Surrogate-model predictions

cubic Ir(110)/hexagonal ZrNi<sub>3</sub>(0001) interface by ML-estimated r2SCAN+rVV10 → work of separation 5.1 J/m²
tetragonal TbPO<sub>4</sub>(100)/trigonal PtS<sub>2</sub>(0001) interface by ML-estimated r2SCAN+rVV10 → work of separation 0.38 J/m²
tetragonal MnIr(112)/rhombohedral Y<sub>2</sub>C(0001) interface by ML-estimated r2SCAN+rVV10 → work of separation 3.2 J/m²
orthorhombic FeAs<sub>2</sub>(101)/tetragonal PbF<sub>4</sub>(001) interface by ML-estimated r2SCAN+rVV10 → work of separation 2.17 J/m²